Surrogate-model predictions

Formula & Method & Remark & Work of separation [J/m²] \\
\hline
Ta$_{5}$N$_{6}$ (0001) with a BaAg$_{5}$ (0001) overlayer & surrogate r2SCAN+rVV10 & - & 1.9 \\
P42/m La2Pd2O5(110) on P63/mmc WS2(0001) & surrogate r2SCAN+rVV10 & - & 0.6 \\
MgPd (110) with a Sr (10$\bar{1}$1) overlayer & surrogate r2SCAN+rVV10 & - & 1.5 \\
YPt$_{2}$ (100) with a Na (100) overlayer & surrogate r2SCAN+rVV10 & - & 1.3 \\
LaCd (100) with a FePt (101) overlayer & surrogate r2SCAN+rVV10 & - & 3.3 \\
I4/mcm Mo2B(211) on I4/mmm Ba2ZrO4(001) & surrogate r2SCAN+rVV10 & this method failed a lab check: work of separation & 1.2 \\
Ir(001) on AlN(11−20) (wurtzite structure) & surrogate r2SCAN+rVV10 & this method failed its lab check & 3.1 \\
InP (100) with a LaGa$_{2}$ (10$\bar{1}$2) overlayer & surrogate r2SCAN+rVV10 & this method failed a lab check: work of separation & 2.3 \\
NiSb (10$\bar{1}$1) with a Zr (10$\bar{1}$1) overlayer & surrogate r2SCAN+rVV10 & - & 3.8 \\
TaAs (101) with a NbAs (001) overlayer & surrogate r2SCAN+rVV10 & - & 3.8 \\
SrF$_{2}$ (110) with a Cu (100) overlayer & surrogate r2SCAN+rVV10 & this method failed a lab check: work of separation & 0.5 \\
TiSi (210) with a Pd$_{3}$B (110) overlayer & surrogate r2SCAN+rVV10 & - & 3.4 \\
Sr$_{3}$As$_{4}$ (110) with a VFeSb (110) overlayer & surrogate r2SCAN+rVV10 & - & 2 \\
FeAl$_{6}$ (001) with a Nb$_{2}$C (100) overlayer & surrogate r2SCAN+rVV10 & - & 4.3 \\
film of Be (0001) on Mo$_{2}$N (100) (anti-anatase type) & surrogate r2SCAN+rVV10 & this method has passed no lab check, and failed one on pairs that react & 3.3 \\
PrMg$_{2}$ (110) with a Ba$_{2}$Nb$_{5}$O$_{9}$ (001) overlayer & surrogate r2SCAN+rVV10 & - & 2 \\